Task: estimate the ML-r²SCAN+rVV10 result for a neutral Se vacancy in KSmBeSe3 (Cmcm) (remark: 4f moments left out).
Answer: net moment change per monovacancy (ΔM_vac) 0.001 Bohr magnetons

Task: estimate the ML-DFT-r2SCAN result for a neutral Ir vacancy (V_Ir) in ThInIr intermetallic (P4/nmm, #129).
Answer: net moment change per monovacancy (ΔM_vac) -0.002 Bohr magnetons

Q: What does ML-r²SCAN+rVV10 give for a neutral Sn vacancy (V_Sn) in lanthanum tin germanide La3Sn4Ge4 (P2/m, #10)?
A: The net moment change per monovacancy (ΔM_vac) is 0.001 Bohr magnetons.

Task: estimate the ML-DFT-r2SCAN result for a neutral O vacancy (V_O) in lead ruthenium oxide Pb4Ru4O13 (I4cm, #108).
Answer: net moment change per monovacancy (ΔM_vac) 0.021 Bohr magnetons

Task: estimate the ML-DFT-r2SCAN result for a neutral Cu vacancy in Mg3Pd2CuZnSn2 (P3m1).
Answer: net moment change per monovacancy (ΔM_vac) -0.001 Bohr magnetons

Task: estimate the ML-DFT-r2SCAN result for a neutral Sr vacancy in Sr6Ca3Gd3Si2Au10 (Pmmn).
Answer: net moment change per monovacancy (ΔM_vac) 0.014 Bohr magnetons

Q: What does ML-DFT-r2SCAN give for a neutral O vacancy (Vac_O) in francium scandium vanadium oxide Fr3ScV2O8 (P-3m1, #164)?
A: The net moment change per monovacancy (ΔM_vac) is 0.000 Bohr magnetons.

Task: estimate the ML-DFT-r2SCAN result for a neutral O vacancy (V_O) in magnesium manganese indium oxide MgMnInO4 (Imma, #74).
Answer: net moment change per monovacancy (ΔM_vac) 0.004 Bohr magnetons

Q: What does ML-DFT-r2SCAN give for a neutral Fe vacancy (V_Fe) in iron platinum silicide Fe5Pt6Si (Immm, #71)?
A: The net moment change per monovacancy (ΔM_vac) is -3.031 Bohr magnetons.

Q: What does ML-r²SCAN+U give for a neutral O vacancy (V_O) in neodymium tungsten oxide Nd2WO6 (P42/mnm, #136) (remark: 4f moments left out)?
A: The net moment change per monovacancy (ΔM_vac) is 0.841 Bohr magnetons.

Task: estimate the ML-r²SCAN+U result for a neutral O vacancy (V_O) in yttrium iron chromium oxide Y2FeCrO6 (P21/c, #14).
Answer: net moment change per monovacancy (ΔM_vac) -0.028 Bohr magnetons

Q: What does ML-DFT-r2SCAN give for a neutral O vacancy (V_O) in francium osmium oxide Fr3OsO4 (I4/mmm, #139)?
A: The net moment change per monovacancy (ΔM_vac) is 0.013 Bohr magnetons.

Task: estimate the ML-DFT-r2SCAN result for a neutral O vacancy (V_O) in barium gadolinium technetium oxide Ba6GdTc4O15 (Cmcm, #63).
Answer: net moment change per monovacancy (ΔM_vac) 0.001 Bohr magnetons

Task: estimate the ML-r²SCAN+rVV10 result for a neutral I vacancy (V_I) in potassium palladium iodide K8PdI6 (Fm-3m, #225).
Answer: net moment change per monovacancy (ΔM_vac) 1.041 Bohr magnetons

Task: estimate the ML-DFT-r2SCAN result for a neutral Ga vacancy in Be4Ta2Pt6Ga4SnSb (C2).
Answer: net moment change per monovacancy (ΔM_vac) 0.002 Bohr magnetons

Task: estimate the ML-DFT-r2SCAN result for a neutral Pt vacancy (V_Pt) in Ta5NbIr4Pt2Ag4As2 (Amm2, #38).
Answer: net moment change per monovacancy (ΔM_vac) 0.000 Bohr magnetons